YLa$_3$Sb$_4$ (space group Cm) by ML-r2SCAN -> formation energy -1.41 eV/atom
GaAs0.3125Sb0.6875/Hg0.6875Zn0.3125S on InP(001) by ML-HSE06 + SOC (remark: this method failed a lab check) -> electron barrier from the first layer into the second -0.90 eV